Rough figures, taken from calculations and perturbed at random.

The metastable (2+/+) thermodynamic transition level above the valence band edge that approximate PBE0 assigns to the Hf$_{\mathrm{La}}$-Hf$_{\mathrm{La}}$ complex in hexagonal La$_{2}$O$_{3}$ is 4.2 eV.
In this work, the association energy (Li$_{\mathrm{Ga}}^{-}$ + Mg$_{\mathrm{Ga}}^{-}$ ⇌ (Li$_{\mathrm{Ga}}$-Mg$_{\mathrm{Ga}}$)$^{2-}$, isolated defects minus complex) for Li on Ga's site next to Mg on Ga's site in wurtzite GaN (P63mc) at the approximate hybrid DFT (HSE06) level is -0.4 eV.
In approximate r²SCAN+rVV10 with HSE06 band edges, the conduction band offset E$_{c}$(top layer) − E$_{c}$(bottom layer) associated with a WTeS/HfSeS van der Waals heterostructure is about 0.3 eV.
The approximate DFT (r2SCAN) functional places the partitioning energy (bulk Si$_{0.5}$Ge$_{0.5}$ minus bulk Si) for Si$_{0.5}$Ge$_{0.5}$ on (110) Si with Ga substitution for either Ge or Si at the interface (areal density 1.19 × 10¹⁴ cm⁻²) (remark: the alloy is an ordered stand-in) at about -0.3 eV.
In approximate r²SCAN+rVV10 with HSE06 band edges, the p-type barrier height associated with Pnma SrRuO3(010) on P-4m2 InGaP2(001) [zincblende (100)] (remark: this method failed a lab check: a barrier's change between two metals on one substrate) is about 1.06 eV.
Going by approximate r²SCAN (VASP, relaxed), the change in n-type Schottky barrier height for an amorphous Ti$_{0.50}$Si$_{0.50}$ contact on Si (sample 17) with B in place of the Si atom at site 10 in the film (adjacent to 6 Ti and 1 Si) should be 0.0 eV.
